Calculated results with some random noise added

zircon-type HfSiO4, F_O-P_Si complex / approximate HSE06 (remark: the host may rearrange around F_O(-1); some electrons of P_Si(-3) may be the host's own) / defect-pair binding energy for F_O(-1) + P_Si(-3) → F_O–P_Si(-4) 1.72 eV
hexagonal La2O3, N_O substitutional defect with a single Al atom replacing La as its nearest neighbour / approximate HSE06 (remark: the host may rearrange around N_O(+2)) / binding energy (attraction positive) for Al_La(0) + N_O(+2) → Al_La–N_O(+2) 0.93 eV
β-Si3N4, Ge on the Si sublattice paired with a single Ge atom replacing Si at nearest-neighbour distance / approximate HSE06 / binding energy (positive if they attract) (between neutral defects) -0.07 eV
alpha-Al2O3 (R-3c), V_Al defect directly beside a single La atom replacing Al / approximate HSE06 (remark: La_Al–v_Al(-3) may not be converged; La_Al–v_Al can rearrange into a lower defect; v_Al can rearrange into a lower defect) / binding energy for E_F pinned at mid-gap 0.55 eV
baddeleyite-type HfO2, complex of substitutional lutetium on the hafnium sublattice and an yttrium atom occupying a hafnium site / approximate HSE06 / depth of the 0/-2 level below the CBM 4.69 eV
silicon, nearest-neighbor pair of Sb on the Si site and a Ga_Si substitution / approximate HSE06 / binding energy at E_F = the conduction band's bottom 0.56 eV
4H-SiC, Cl in place of one C atom next to a N atom occupying a C site / approximate HSE06 (remark: Cl_C–N_C(+4) may not be converged) / binding energy (positive if they attract) (Cl_C(+3) + N_C(+1) → Cl_C–N_C(+4)) -1.28 eV
SiGe, ordered as zinc blende (the real alloy is random), one O atom in an interstitial position with an extra O atom between lattice sites as its nearest neighbour / approximate HSE06 / neutral binding energy 0.91 eV
Ga2O3 (C2/m), Pd migration by the interstitial mechanism, β-phase, charge 0 / approximate r2SCAN / migration barrier (along [0 1 0]) 0.41 eV
HfZrO4 (Pc), single N atom replacing O paired with Y on the Zr sublattice at nearest-neighbour distance, an ordered alloy / approximate HSE06 (remark: the host may rearrange around N_O–Y_Zr(+4); N_O–Y_Zr(+4) may not be converged) / E(+4/+3) − E_VBM 1.05 eV
alpha-quartz SiO2 (P3221), Ge_Si-Na_i complex / approximate HSE06 (remark: the host may rearrange around Ge_Si–Na_i(-1)) / energy of the +1/-1 transition below the conduction band bottom 2.77 eV
cubic Sc2O3 (Ia-3), complex of substitutional Zr on the Sc site and the Al-on-Sc substitution at nearest-neighbour separation / approximate HSE06 / (0/-1) level measured from the valence band maximum 4.97 eV
wurtzite BeO, vacancy left by a missing Be atom and the O monovacancy side by side / approximate HSE06 / (+1/0) level measured from the valence band maximum 1.26 eV
diamond, substitutional Mg on the C site and Sn occupying one C site side by side / approximate HSE06 / +2/+1 ionization level above the VBM 0.14 eV
InGaZnO4 (P2/m), Li at a site normally held by Zn paired with substitutional W on the In site at nearest-neighbour distance, an ordered alloy / approximate HSE06 / neutral binding energy 2.64 eV
BN (F-43m), F_N-V_N pair [+3], zinc-blende / approximate r2SCAN (remark: The guest and the vacancy have formal charges of one sign, so they may repel, and be kept together only by the definition) / migration barrier (in all three dimensions) 5.96 eV
MgO (Fm-3m), 0 state of Ar on interstitial sites, rock-salt / approximate r2SCAN / activation energy for migration (in all three dimensions) 0.44 eV
wurtzite AlN, vacancy left by a missing Al atom adjacent to the Zr_Al substitutional defect / approximate HSE06 (remark: v_Al can rearrange into a lower defect) / fixed-charge binding energy (q = +1) 0.26 eV
rutile GeO2, interstitial Ni atom [+2], unpaired electrons: 2 / approximate HSE06 (remark: By the program's test, r2SCAN's top is a crossing of two electronic states, and not a smooth saddle) / diffusion barrier (along [0 0 1]) 1.57 eV
CaF2 (Fm-3m), substitutional oxygen on the fluorine sublattice paired with a V_Ca vacancy / approximate HSE06 (remark: O_F–v_Ca(-3) may not be converged; O_F–v_Ca can rearrange into a lower defect) / position of the -2/-3 level above the VBM 6.57 eV
monoclinic ZrO2, N on O's site next to Ti on Zr's site / approximate HSE06 (remark: N_O–Ti_Zr(+5) may not be converged) / energy lowering upon pairing, N_O(+5) + Ti_Zr(0) → N_O–Ti_Zr(+5) 1.15 eV